# Neural-network predictions for possibly hypothetical materials

At the ML-r2SCAN with HSE06 band edges level, GdSi2 on CdZnTe2(110) (remark: this method failed a lab check; 4f levels left out) shows a Schottky barrier to the conduction band of 0.50 eV.
At the ML-r2SCAN with HSE06 band edges level, LuSi/GaN(0001) (remark: this method failed a lab check) shows a Schottky barrier to the conduction band of 0.62 eV.
According to ML-r2SCAN with HSE06 band edges, Ag3Sb/α-Ga2O3(0001) (remark: this method failed a lab check) has a Schottky barrier to the conduction band of 1.86 eV.
According to ML-r2SCAN with HSE06 band edges, TaRu/α-Ga2O3(0001) (remark: this method failed a lab check) has a Schottky barrier to the conduction band of 0.43 eV.
According to ML-r2SCAN with HSE06 band edges, W5Si3/Si(001) (remark: this method failed a lab check) has a Schottky barrier to the conduction band of 0.59 eV.
According to ML-r2SCAN with HSE06 band edges, AuPb3/diamond(001) (remark: this method failed a lab check) has a Schottky barrier to the conduction band of 4.40 eV.
At the ML-r2SCAN with HSE06 band edges level, Cr3Ga/Si(001) (remark: this method failed a lab check) shows a Schottky barrier to the conduction band of 0.51 eV.
According to ML-r2SCAN with HSE06 band edges, TiIr on 4H-SiC(0001) (remark: this method failed a lab check) has a Schottky barrier to the conduction band of 1.22 eV.